| Formula | Space group | Case | Theory | Remark | Result |
|---|---|---|---|---|---|
| IrCdAgCl₆ | P312 | - | ML-r²SCAN+rVV10 | - | me* 1.63 m0 |
| ZrB₂/6H-SiC(0001) Schottky junction | - | - | ML-r²SCAN with HSE06 band edges | this method failed a lab check | electron Schottky barrier 0.86 eV |
| PtMn₃La₄ | Pmm2 | - | ML-r2SCAN meta-GGA | - | shear modulus G 16.1 GPa |
| (213̄1) PrRbO₂ surface | R3̄m | from the bulk band edges | ML-HSE06 hybrid DFT | 4f levels left out | VBM depth below vacuum 4.20 eV |
| Ta2ZrSi | Cmcm | - | ML-r2SCAN meta-GGA | - | heat of formation -0.53 eV per atom |
| WNbS₃Cl | P3m1 | - | ML-HSE06+D3 | - | estimated bandgap 1.04 eV |
| Mg₂Ge₂As₃P | C2 | neutral missing arsenic atom (V_As), at the As-rich extreme | ML-r2SCAN meta-GGA | - | energy of formation 2.49 eV |
| CaCu2O3 | Pmmn | - | ML-HSE06 with spin-orbit coupling where it matters, over all directions | - | me* 2.44 m0 |